ML-r2SCAN+rVV10 predicts that strontium oxide (100) on top of magnesium antimonide (10-11) (remark: this method failed a lab check) has a work of separation of 0.88 J/m². ML-r2SCAN+rVV10 predicts that Ti3O(0001) on top of zirconium nitride (100) (remark: this method failed a lab check) has a work of separation of 3.11 J/m². ML-r2SCAN+rVV10 predicts that I-42d AgInS2(110) on Pm-3m BaSnO3(110), fit 4 (remark: this method failed a lab check) has a work of separation of 1.27 J/m². ML-r2SCAN+rVV10 predicts that barium hydride bromide (101) on top of BaSiN2(010) (remark: this method failed a lab check) has a work of separation of 0.36 J/m².